A fitted model's guesses for real and hypothetical materials (not calculations):

ML-r2SCAN run on amorphous Sb25Ge23S52 (remark: a learned potential made the glass) finished: static dielectric constant = 16
ML-r2SCAN with HSE06 band edges run on MgCdAs4 in P2221, interstitial Mg (remark: further charges may be stable) finished: transition level above valence band (+1/0) = 1.4 eV
ML-r2SCAN run on Co3CuZr8 in No. 21 finished: predicted band gap = 0.0 eV
ML-r2SCAN run on La2RhCu2 in Cmcm finished: phonon-limited resistivity at 300 K = 60 μΩ cm
ML-r2SCAN run on GdNpO6Pu in No. 25 finished: mean lattice thermal conductivity with one isotope of each element at 300 K by the Boltzmann equation in r2SCAN = 6 W/(m K)
ML-r2SCAN run on crystalline Ru3VC4 on amorphous Al2O3 (remark: a learned potential made the glass; this method failed a lab check) finished: effective work function = 4.4 eV
an ML model of a learned potential run on SiO2–MgO–TiO2–Al2O3 glass (58 mol% SiO2, 22.8 mol% MgO, 15.5 mol% TiO2, 3.6 mol% Al2O3) finished: density = 2.6 g/cm³
ML-r2SCAN with HSE06 band edges run on Mg2Cu deposited on 3C-SiC(100) (remark: this method failed a lab check) finished: electron barrier = 0.4 eV
ML-r2SCAN run on largely disordered Rh3V on an amorphous HfO2 substrate, with 4.5 interfacial O atoms per nm² (remark: a learned potential made the glass; this method failed a lab check) finished: effective work function = 4.9 eV
ML-r2SCAN run on Zr3Mg on an amorphous Al2O3 substrate (remark: a learned potential made the glass) finished: unrelaxed work of separation = 2.4 J/m²
ML-HSE06 + spin-orbit coupling run on AlxGa1−xP (x = 0.75)/In0.125Al0.875As0.4375P0.5625 grown on GaAs0.1875P0.8125(001) (remark: this method failed a lab check) finished: hole barrier from the first layer into the second = -0.3 eV
ML-r2SCANh run on ThTi7Sn16O32 in I222 finished: energy of formation = -2.2 eV/atom